{"compound": "Ba2Er2O5", "space_group": "Pnma", "method": "ML-r2SCAN + spin-orbit coupling", "remark": "4f levels left out", "r2SCAN-calculated gap including spin-orbit effects [eV]": 3.05}
{"compound": "Tb4N2S3", "space_group": "C2/m", "system": "temp. 300 K", "method": "ML-r²SCAN", "lattice contribution to the thermal diffusivity [mm²/s]": 5.1}
{"compound": "MgNb", "space_group": "Pm-3m", "method": "ML-r²SCAN", "reflectance (λ = 450 nm) [%]": 55.1}
{"compound": "Ca10Ga5SbPd5", "space_group": "P422", "method": "ML-r²SCAN", "total solar absorptance of an opaque surface [%]": 44.3}
{"compound": "Ba3FeSb2O9", "space_group": "P-3m1", "system": "temp. 300 K", "method": "ML-r²SCAN", "tunnelling contribution as a percentage of thermal conductivity": 9.6}
{"compound": "Cs2Ba3P4", "space_group": "P21/c", "method": "ML-r²SCAN", "Poisson's ratio (μ)": 0.276}
{"compound": "Fe3Ge2Mo3IrW3", "space_group": "Pmc21", "method": "ML-r²SCAN", "cohesive energy (E_coh) [eV/atom]": 5.90}
{"compound": "MnSi2O6", "space_group": "P-31m", "method": "ML-r2SCAN+rVV10", "elastic constant C44 [GPa]": 202.7}